ML estimates for known or invented materials (not calculations):

49Nb$_{2}$O$_{5}$–34La$_{2}$O$_{3}$–17Al$_{2}$O$_{3}$ glass (mol%) by ML-r2SCAN (remark: a learned potential made the glass) -> static relative permittivity 20.6
glassy Zr$_{69}$Ta$_{31}$ by ML-r2SCAN (remark: a learned potential made the glass) -> ρ 9.10 g/cm3
SrSi$_{2}$GeAu$_{4}$Se$_{8}$ (P1, no. 1), (0 0 1) face, from the bulk band edges by ML-r2SCAN+rVV10 -> ionisation energy 5.42 eV
hexagonal Zr$_{5}$Si$_{3}$(0001)/vacancy-ordered double perovskite Cs$_{2}$ZrCl$_{6}$(111) Schottky contact by ML-r2SCAN+rVV10 with HSE06 band edges (remark: this method failed a lab check) -> barrier height Φ$_{Bn}$ 0.42 eV
YIn$_{3}$ on a BAs(001) substrate by ML-r2SCAN with HSE06 band edges (remark: this method failed a lab check) -> barrier height Φ$_{Bn}$ 1.08 eV
chalcopyrite AgAlTe$_{2}$(110)/cubic CaS(100) by ML-r2SCAN+rVV10 (remark: this method failed a lab check) -> work of separation 0.38 J/m²
ordered CdTe$_{0.2}$S$_{0.8}$ (I$\bar{4}$m2, no. 119), Gd substitutional on Cd (Gd$_\text{Cd}$) by ML-r2SCAN+rVV10 with HSE06 band edges (remark: further charges may be stable; 4f levels left out) -> trap level E$_{t}$ − E$_{v}$ (0/1+) 1.31 eV
SnSr (Pnma, no. 62), (0 1 1) face by ML-r2SCAN -> γ$_{surf}$ 0.57 J/m²